Approximate values from a learned model for known or invented materials:

1. GaCuMo2AuS6 (P-4m2): ML-r2SCAN+rVV10 magnitude of the spin polarisation P at the Fermi energy 13.7 %
2. NbTaSi (Fddd): ML-r2SCAN meta-GGA ρλ product along the best axis 17.4 ×10⁻¹⁶ Ω m²
3. SmCu3Sc4O12 (P2_1/c): ML-r2SCAN+U 44 component of the elastic stiffness tensor in Voigt notation 90.8 GPa
4. ThHSeI (Pm-3m): ML-r2SCAN+rVV10 shifted to the HSE06 gap photon energy at which the direct absorption coefficient reaches 10 μm⁻¹ 3.67 eV
5. In4RuN (C2/m): ML-r2SCAN+rVV10 r.m.s. Fermi speed 5.05 ×10⁵ m/s
6. Rb21Y7NF45 (P2): ML-r2SCAN meta-GGA electron effective mass mn* (density of states) 13.7 m₀
7. NaGd4AuO8 (P1): ML-r2SCAN meta-GGA splitting between the lowest and second-lowest conduction bands 2.39 eV
8. Dy11S16 (P2_12_12): ML-r2SCAN meta-GGA DOS at the Fermi level 0.104 per eV per atom
9. Ca2NbO4Cl (Pbcm): ML-r2SCAN meta-GGA predicted change in the smallest direct energy gap per unit volumetric strain -0.27 eV
10. Yb3CoSn6 (Cmcm): ML-r2SCAN meta-GGA unscreened Drude plasma energy 2.70 eV
11. Tl4AgSe2S (Cm): ML-r2SCAN meta-GGA lateral contraction ratio ν 0.356
12. Cs3CeIn2S6 (C2/m): ML-r2SCAN+rVV10 energy separation to the next valence band of the same spin 1.828 eV
13. Sc15GaGe2Sb6 (Pbam): ML-r2SCAN meta-GGA CIELAB lightness L* 69.8
14. Al2Sb8PdRh (P-3m1): ML-r2SCAN meta-GGA lateral contraction ratio ν 0.297
15. CsK2TlI6 (R-3): ML-r2SCAN+rVV10 electron effective mass in the ab plane 0.90 m₀
16. Cr4AuSnN (Cmcm): ML-r2SCAN meta-GGA CIELAB lightness L* 75.4